Estimated by a model fitted to DFT

Within ML-estimated HSE06, the N-on-O substitution as a nearest neighbour of Zn substituting for Ga in crystalline InGaZnO4, with Ga and Zn ordered in rows (remark: shallow levels aren't counted) is found to have a location of ε(-1/-2) above the valence band edge of 2.81 eV.

The Ba_Hf substitutional defect next to a single Sr atom replacing Hf in monoclinic HfO2 (space group P21/c) was studied in ML-HSE06 (remark: shallow levels aren't counted), where its thermodynamic charge transition level (0/-2) from the valence band equals 1.55 eV.

The Ge_Al-Nb_Al complex in α-Al2O3 was studied in estimated HSE06 (remark: shallow levels aren't counted), where its 0/-1 thermodynamic level (from VBM) equals 5.64 eV.

One F atom in place of a host O atom adjacent to As on the O sublattice in β-Ga2O3 was studied in ML-predicted HSE06 (remark: shallow levels aren't counted), where its +2/+1 ionization level above the VBM equals 2.04 eV.

A complex of iodine substituting for oxygen and a hydrogen atom at an interstitial site in A-type La2O3 was studied in estimated HSE06 (remark: shallow levels aren't counted), where its transition level above valence band (+4/+2) equals 0.75 eV.

Within estimated HSE06, substitutional As on the In site directly beside an interstitial C atom in c-In2O3 (remark: shallow levels aren't counted) is found to have a +6/+4 level, VBM-referenced of 0.58 eV.

Within ML-estimated HSE06, Zr in place of one Al atom beside O at a N site in wurtzite AlN (remark: shallow levels aren't counted) is found to have a (+1/0) level measured from the valence band maximum of 4.26 eV.

The B_Si-Be_Si complex in alpha-quartz SiO2 (space group P3221) was studied in ML-HSE06 (remark: shallow levels aren't counted), where its ε(-1/-2) referenced to the valence band edge equals 3.55 eV.

Within ML-HSE06, substitutional Cl on the Ge sublattice beside an Al_Ge substitution in germanium (remark: shallow levels aren't counted) is found to have a position of the +2/+1 level above the VBM of 0.31 eV.

Within ML-estimated HSE06, substitutional Nb on the Ga sublattice beside substitutional Al on the Ga sublattice in wurtzite GaN (remark: shallow levels aren't counted) is found to have a thermodynamic +2/+1 level above the valence band of 2.08 eV.

Within ML-estimated HSE06, substitutional carbon on the oxygen sublattice paired with a chromium interstitial in wurtzite ZnO (space group P63mc) (remark: shallow levels aren't counted) is found to have a +3/+2 charge-state transition energy above the VBM of 0.03 eV.

Within estimated HSE06, a Mg_In substitution next to an extra, interstitial Ni atom in CuAu-I ordered InGaAs2 (space group P-4m2) (an ordered alloy) (remark: shallow levels aren't counted) is found to have a +1/0 ionization level above the VBM of 0.35 eV.

The Sb_Si-Li_i complex in zircon, ZrSiO4 was studied in estimated HSE06 (remark: shallow levels aren't counted), where its location of ε(+2/0) above the valence band edge equals 4.19 eV.

Within surrogate HSE06, one Te atom in place of a host Si atom with a single Fe interstitial as its nearest neighbour in diamond cubic Si (remark: shallow levels aren't counted) is found to have a position of the +1/0 level above the VBM of 0.89 eV.

A C vacancy paired with interstitial K in 3C-SiC was studied in surrogate HSE06 (remark: shallow levels aren't counted), where its location of ε(+2/+1) above the valence band edge equals 1.2 eV.

Within ML-HSE06, a N atom occupying an O site paired with an extra, interstitial Co atom in orthorhombic Si2N2O (remark: shallow levels aren't counted) is found to have a +1/0 level relative to the VBM of 2.18 eV.

The F-on-O substitution next to Al occupying one Hf site in hafnon, HfSiO4 was studied in ML-HSE06 (remark: shallow levels aren't counted), where its ε(+1/0) above the valence band maximum equals 0.25 eV.

Zr on Al's site next to a vacancy of Al in B3 AlAs was studied in ML-predicted HSE06 (remark: shallow levels aren't counted), where its (+1/0) level measured from the valence band maximum equals 0.31 eV.

Indium replacing a zirconium atom beside substitutional germanium on the zirconium sublattice in HfZrO4 (space group Pc) (an ordered alloy) was studied in ML-HSE06 (remark: shallow levels aren't counted), where its ε(-1/-3) − E_V equals 4.32 eV.

Within ML-estimated HSE06, interstitial Cr next to interstitial H in beta-Si3N4 (space group P63/m) (remark: shallow levels aren't counted) is found to have a +2/+1 charge-state transition energy above the VBM of 1.73 eV.

Within estimated HSE06, the 1NN complex of B on the In sublattice with a vacancy left by a missing In atom in zinc-blende InP (remark: shallow levels aren't counted) is found to have a ε(-1/-2) − E_V of 0.7 eV.

Within ML-estimated HSE06, Sr on the Zr site paired with a W atom occupying a Zr site in monoclinic ZrO2 (remark: shallow levels aren't counted) is found to have a 0/-1 level, VBM-referenced of 3.4 eV.

Within surrogate HSE06, a complex of Mg in place of one Sn atom and Te in place of one O atom in tetragonal rutile SnO2 (remark: shallow levels aren't counted) is found to have a -1/-2 thermodynamic level (from VBM) of 2.36 eV.

Within surrogate HSE06, an extra N atom between lattice sites and substitutional Mn on the Ge site on neighbouring sites in tetragonal GeO2 (remark: shallow levels aren't counted) is found to have a location of ε(+1/0) above the valence band edge of 1.67 eV.

Within surrogate HSE06, a nearest-neighbor pair of nickel at a tungsten site and substitutional nitrogen on the sulfur sublattice in bulk 2H-WS2 (remark: shallow levels aren't counted) is found to have a ε(-1/-2) − E_V of 1.09 eV.

Within surrogate HSE06, the S vacancy beside substitutional Y on the Zn sublattice in zinc-blende ZnS (space group F-43m) (remark: shallow levels aren't counted) is found to have a ε(0/-1) above the valence band maximum of 2.5 eV.

Within ML-predicted HSE06, C on the Se sublattice paired with Sn occupying one W site at nearest-neighbour distance in bulk 2H-WSe2 (remark: shallow levels aren't counted) is found to have a ε(-1/-2) referenced to the valence band edge of 0.78 eV.

The F_C-Sr_C pair in diamond was studied in ML-HSE06 (remark: shallow levels aren't counted), where its E(-2/-3) − E_VBM equals 4.87 eV.

Within ML-estimated HSE06, an interstitial Cl atom with Cu substituting for Cd as its nearest neighbour in zinc-blende CdTe (space group F-43m) (remark: shallow levels aren't counted) is found to have a ε(0/-2) referenced to the valence band edge of 0.94 eV.

Ge on Mo's site next to Na on Mo's site in bulk 2H-MoS2 was studied in surrogate HSE06 (remark: shallow levels aren't counted), where its (-2/-3) level measured from the valence band maximum equals 1.09 eV.

Within estimated HSE06, N on O's site next to interstitial Fe in anatase TiO2 (space group I41/amd) (remark: shallow levels aren't counted) is found to have a transition level above valence band (+8/+7) of 0.99 eV.

Within ML-estimated HSE06, S on N's site next to Ta on B's site in bulk hexagonal BN (remark: shallow levels aren't counted) is found to have a transition level above valence band (+1/0) of 3.72 eV.